Estimates from a network trained on simulations for known or invented materials (not first-principles results)

SrMn2FeF8 (space group Cmmm) | ML-r2SCAN+U | C13: 71 GPa
PdSn2P3 (space group Imm2) | ML-r²SCAN | C13: 67 GPa
ScNbPd6 (space group P4/mmm) | ML-r²SCAN | C13: 141 GPa
Ca2AgSbSe4 (space group P2/m) | ML-r2SCAN+rVV10 | C13: 41 GPa
LuSn2Bi2Sb3 (space group C2/m) | ML-r2SCAN+rVV10 | C13: 32 GPa
Ca2NiTaO6 (space group P21/m) | ML-r2SCAN+U | C13: 107 GPa
BaAg2GeOS3 (space group P1) | ML-r2SCAN+rVV10 | C13: 34 GPa
LiGe2(AsO4)3 (space group R-3c) | ML-r2SCAN+rVV10 | C13: 62 GPa
Cs2Tl3Sb (space group C2/c) | ML-r²SCAN | C13: 8 GPa
Ti3Mn2Mg (space group P4/mmm) | ML-r²SCAN | C13: 62 GPa
Sn2MnRh3Sb4 (space group P-4m2) | ML-r²SCAN | C13: 84 GPa
Ca3GaSb3 (space group Pnma) | ML-r2SCAN+rVV10 | C13: 23 GPa
Ba3RhGa3Ag2 (space group P-62m) | ML-r²SCAN | C13: 29 GPa
FeTmMn4 (space group R3m) | ML-r²SCAN | C13: 27 GPa
ScTa2WC4 (space group P2/m) | ML-r²SCAN | C13: 170 GPa
TmMgSn (space group I4/mmm) | ML-r²SCAN | C13: 25 GPa
Mn2Co2NiPdAl2 (space group P-4m2) | ML-r²SCAN | C13: 132 GPa
In18Bi2Ir3Au4 (space group R3m) | ML-r²SCAN | C13: 56 GPa
ordered Mg2TiSe3.5S0.5 (space group Cm) | ML-r²SCAN | C13: 38 GPa
ZrCr2B6 (space group P6/mmm) | ML-r²SCAN | C13: 94 GPa
LiTiRh2 (space group P4/mmm) | ML-r²SCAN | C13: 105 GPa
La2Zn10Ni5Pt (space group F-43m) | ML-r²SCAN | C13: 88 GPa
K2TlCu3Si12Ag3O30 (space group P-1) | ML-r²SCAN | C13: 28 GPa
ordered Nb2In0.5Ga0.5Zr (space group P-6m2) | ML-r²SCAN | C13: 98 GPa
YAg5 (space group P-62m) | ML-r²SCAN | C13: 67 GPa
OsGeSe3 (space group C2/m) | ML-r2SCAN+rVV10 | C13: 22 GPa
ordered Hf0.5ZrTi1.5Mn (space group Pm) | ML-r²SCAN | C13: 57 GPa
La5Ag4Si4 (space group I4/m) | ML-r²SCAN | C13: 51 GPa
CaNiGa2 (space group Cmcm) | ML-r²SCAN | C13: 49 GPa
Ti4NAs2P (space group P-3m1) | ML-r²SCAN | C13: 115 GPa
LaAgSn (space group P-62m) | ML-r²SCAN | C13: 51 GPa
ScZrSb (space group I4/mmm) | ML-r²SCAN | C13: 58 GPa